Machine-learning estimates, not calculations

At the ML-estimated r2SCAN+rVV10 level, cubic ScPt₃(110) grown on tetragonal Cu₂HgGeS₄(001) (remark: this method failed a lab check: work of separation) shows a W_sep of 2 J/m^2.
According to ML-estimated r2SCAN+rVV10, zinc-blende BN(110) grown on orthorhombic AlGaN₂(100) [wurtzite (11-20)] has a W_sep of 1.4 J/m^2.